Rough figures, taken from calculations and perturbed at random.

For the B_Si defect at film site 3 of Si/a-Ti₀.₃₃Si₀.₆₇ interface sample 3 (coordination environment: 2 Ti, 4 Si), approximate HSE06 + spin-orbit coupling gives the segregation energy relative to the bulk as about -0.9 eV.
The entry for Se for Si in the film (site 1, with 4 Ti and 3 Si as neighbours) at a contact of amorphous Ti0.50(Si,Ge)0.50 on Si0.5Ge0.5, sample 4 records the approximate r2SCAN (VASP, relaxed) segregation energy relative to the bulk as -1.88 eV.
Our approximate r2SCAN (VASP, relaxed) estimate of the segregation energy relative to the bulk for a-Co₀.₅₀Si₀.₅₀/Si interface model 2 with Se_Si in plane 4 (site 1, 4 Si in the first shell) is -1.0 eV.
Note that the approximate r2SCAN (VASP, relaxed) segregation energy relative to the bulk for a-Ti₀.₅₀Si₀.₅₀/Si interface model 1 with B_Si in plane 5 (site 2, 4 Si in the first shell) is about -0.56 eV.
Modelling the B_Si defect at film site 10 of Si/a-Ti₀.₅₀Si₀.₅₀ interface sample 17 (coordination environment: 6 Ti, 1 Si) with approximate HSE06 + spin-orbit coupling, one finds that the segregation energy relative to the bulk is -0.64 eV.
Turning to Si-site Se at the junction of amorphous Ti₀.₃₃(Si,Ge)0.67 with Si₀.₅Ge₀.₅ (sample no. 4, layer 3, site no. 1, local environment: 3 Ge, 1 Si), the approximate r2SCAN (VASP, relaxed, k points: 4) segregation energy relative to the bulk amounts to about -1.4 eV.
In the case of a-Ti₀.₃₃Si₀.₆₇/Si interface model 4 with Sn_Si in plane 3 (site 2, 4 Si in the first shell), the segregation energy relative to the bulk from approximate HSE06 + spin-orbit coupling is 0.05 eV.
The approximate r2SCAN (VASP, relaxed) functional places the segregation energy relative to the bulk for Si-site Ga at the junction of amorphous Ti₀.₅₀(Si,Ge)0.50 with Si₀.₅Ge₀.₅ (sample no. 17, layer 4, site no. 1, local environment: 2 Ge, 2 Si) at about -0.34 eV.
The entry for In in a film-side void at the interface of amorphous Ti₀.₃₃(Si,Ge)0.67 on Si₀.₅Ge₀.₅ (sample 3, site 1, coordinated by 1 Ge and 4 Si) records the approximate r2SCAN (VASP, relaxed, spin orbit: False) segregation energy relative to the bulk as -0.98 eV.
In this work, the segregation energy relative to the bulk for Sb for Ge in plane 4 (site 3, with 1 Ge and 3 Si as neighbours) at a contact of amorphous Ti0.50(Si,Ge)0.50 on Si0.5Ge0.5, sample 2 at the approximate r2SCAN (VASP, relaxed) level is about -0.42 eV.
This section concerns a-Pt₀.₅₀Si₀.₅₀/Si interface model 1 with Sb_Si in plane 4 (site 1, 4 Si in the first shell), whose segregation energy relative to the bulk in approximate r2SCAN (Ansatz, on VASP's structure) is -0.7 eV.
In the case of a-Ti₀.₅₀Si₀.₅₀/Si interface model 1 with As_Si in plane 2 (site 1, 4 Si in the first shell), the segregation energy relative to the bulk from approximate r2SCAN (VASP, relaxed) is about -0.6 eV.
The value we adopt for the approximate r2SCAN (VASP, relaxed, k points: 4) segregation energy relative to the bulk of the B_Si defect at film site 8 of Si/a-Ti₀.₅₀Si₀.₅₀ interface sample 1 (coordination environment: 7 Ti, 1 Si) is -0.8 eV.
With exchange and correlation described by approximate r2SCAN (Ansatz, on VASP's structure, k points: 4), the segregation energy relative to the bulk for sample 1 of silicon contacted by amorphous Co₀.₅₀Si₀.₅₀ with the Si atom at site 1 of plane 1 (adjacent to 3 Co and 2 Si) replaced by B is about 0.0 eV.
The segregation energy relative to the bulk obtained with approximate r2SCAN (VASP, unrelaxed) for Al for Si in plane 2 (site 1, with 4 Si as neighbours) at a contact of amorphous Ti0.50Si0.50 on Si, sample 6 is -0.93 eV.
System: S for Ge in the film (site 6, with 7 Ti and 2 Si as neighbours) at a contact of amorphous Ti0.62(Si,Ge)0.38 on Si0.5Ge0.5, sample 4; functional: approximate HSE06 (VASP, unrelaxed, k points: 2, spin: True); segregation energy relative to the bulk: about -2.50 eV.
Evaluating the segregation energy relative to the bulk for B for Si in plane 1 (site 1, with 2 Pt and 2 Si as neighbours) at a contact of amorphous Pt0.50Si0.50 on Si, sample 2 with approximate HSE06 + spin-orbit coupling gives about -0.22 eV.
